Within ML-HSE06 on a learned potential's paths, diffusion of interstitial sulfur in Zn4OS3 (No. 215) (path: the easiest) is found to have a migration barrier of 0.71 eV.

amorphous Cu51Y40Sr9 oxide was studied in ML-r2SCAN with HSE06's shift (remark: a learned potential made the glass; this method failed a lab check), where its estimated Tauc gap equals 3.79 eV.

Within ML-r2SCAN+rVV10, the Hf–Ge antisite pair in Hf3Ge2 (No. 139) (charge: 0) is found to have an energy to exchange two nearby atoms of 3.39 eV.

Mn2CrTe6 (P21/m) was studied in ML-DFT (r2SCAN), where its phonon-limited resistivity at 300 K equals 94 μΩ cm.

A germanium dopant on a phosphorus site (GeP) in ZnBeSi2P4 (No. 82) (defect formation energy minimized over growth conditions) was studied in ML-r2SCAN with HSE06 band edges (remark: further charges may be stable), where its formation energy with Fermi level in mid gap equals 1.18 eV.

Within ML-DFT (r2SCAN), Zn solute in Ag at 900 K is found to have a free energy of segregation to grain boundaries of -0.15 eV.

Within ML-DFT (r2SCAN), Y2AlB2 (Cmmm) is found to have an estimated band gap of 0.00 eV.

A fluorine dopant on a sulfur site (FS) in Ca2P2S6 (No. 14) was studied in ML-r2SCAN with HSE06 band edges (remark: further charges may be stable), where its transition level above valence band (+1/0) equals 1.86 eV.

Au3Cu/α-Ga2O3 (0001) was studied in ML-DFT (r2SCAN), where its interface energy equals 1.35 J/m².

Mg9Sr8Na7 (No. 164) was studied in ML-DFT (r2SCAN), where its shear modulus equals 7.6 GPa.

Within ML-DFT (r2SCAN), In3V6Sr2 (No. 189) is found to have an estimated band gap of 0.00 eV.

Ho2BaS4 (No. 62) was studied in ML-DFT (r2SCAN) (remark: 4f levels left out), where its estimated band gap equals 2.12 eV.

A vacant oxygen site (VO) in scheelite-type TaNdO4 was studied in ML-hybrid DFT (HSE06) (remark: further charges may be stable; 4f levels left out), where its transition level above valence band (+1/0) equals 3.96 eV.

Within ML-DFT-PBEsol, Zn3Ag (No. 155) is found to have a phonon-limited resistivity at 300 K of 6.4 μΩ cm.

Within ML-DFT (r2SCAN), crystalline Mo3ZrN4 on amorphous HfO2 (remark: a learned potential made the glass) is found to have a unrelaxed work of separation of 2.28 J/m².

NaClF6 (No. 12) (at a temperature of 300 K) was studied in ML-DFT (r2SCAN), where its isotopically pure lattice thermal conductivity equals 1.26 W/(m K).

AgSb2O6 (No. 74) was studied in ML-DFT (r2SCAN), where its bulk modulus equals 147 GPa.

Within ML-DFT (r2SCAN), SnAlCuS4 (No. 82) is found to have an electronic permittivity by r2SCAN of 6.60.

Within ML-DFT (r2SCAN), Mo3RbK2As3O18 (No. 163) is found to have a mean electron mass of 4.7 m_e.

Al3AuMg (No. 107) was studied in ML-DFT (r2SCAN), where its bulk modulus equals 84 GPa.

Within ML-DFT (r2SCAN), Mn solute in Ni at 650 K is found to have a free energy of segregation to grain boundaries of -0.21 eV.

Within an ML model of a dielectric-dependent hybrid + SOC, KTa0.75Nb0.25O3/SrHfO3 on Y0.5Bi0.5Al0.25Sc0.75O3(001) (remark: this method failed a lab check) is found to have a hole barrier from the first layer into the second of 0.23 eV.

A silicon dopant on a boron site (SiB) in Ca3B2N4 (No. 58) was studied in ML-hybrid DFT (HSE06) (remark: further charges may be stable), where its transition level above valence band (0/-1) equals 2.21 eV.

CaBa2C3S9 (No. 63) was studied in ML-hybrid DFT (HSE06), where its electronic permittivity equals 4.07.

Within ML-DFT (r2SCAN), Al6Fe6Nb (No. 71) is found to have a plasma frequency of 2.77 eV.

Within ML-r2SCAN+rVV10, the ZrPSe3 homobilayer (remark: this method failed a lab check) is found to have a work of separation of 0.279 J/m².

Within ML-r2SCAN+U, Tl2Ni2O5 (P4/mmm) is found to have a shear modulus of 35.4 GPa.

amorphous Ge60Se20S20 was studied in ML-DFT (r2SCAN) (remark: a learned potential made the glass), where its static dielectric constant equals 20.7.

Within ML-r2SCAN+rVV10, SrF2 (110) covered by KF (100), lattice match 2 (remark: this method failed a lab check) is found to have a work of separation of 0.49 J/m².

The (10-11) surface of SrNiO2 (R-3m) (from the bulk band edges) was studied in ML-r2SCAN+U, where its ionization energy equals 3.14 eV.

Within ML-DFT (r2SCAN), MgSc2O (No. 160) is found to have a bulk modulus of 80 GPa.

a SrSnO3/Ba0.5Sr0.5TiO3 heterostructure, coherently strained to (001)-oriented Ca0.5Pb0.5HfO3 was studied in an ML model of a dielectric-dependent hybrid + SOC (remark: this method failed a lab check), where its electron barrier from the first layer into the second equals -0.14 eV.